Surrogate-model predictions for known or invented materials.

Calculations on P21/c NdS2(100) on R-3 La4Ti3O12(10-14) with ML-r2SCAN+rVV10 with HSE06 band edges (remark: 4f levels left out) yield a valence offset (film less substrate) of 2.01 eV.
Calculations on Pnnm RuP2(101) on P-3m1 SrMg2Sb2(0001) with ML-r2SCAN+rVV10 with HSE06 band edges yield a valence offset (film less substrate) of -0.01 eV.